Neural-network predictions

Crystal  Symmetry  Functional  Hydrostatic bulk modulus [GPa]
Sr9Ti2O6(B2O5)2(BO3)2  P-1  ML-r²SCAN  88
La2UCo3Au  R-3m  ML-r²SCAN  82
YbPt2  Imma  ML-r²SCAN  153
Ho12Ta2Ru3Rh11  P4/mmm  ML-r²SCAN  135
Pb2MgUO6  P21/c  ML-r²SCAN  86
HgVSi2O7  P-4  ML-r2SCAN+U  64
SrAg2SiTe2S2  P-1  ML-r2SCAN+rVV10  33
Y3AgSi2  P4/mmm  ML-r²SCAN  76
MgMoO3  P4/mmm  ML-r2SCAN+U  192
Nb2CrSi2  P4/mbm  ML-r²SCAN  177
Be8Ni2Rh  P42mc  ML-r²SCAN  168
CaBSb  I4/mmm  ML-r2SCAN+rVV10  46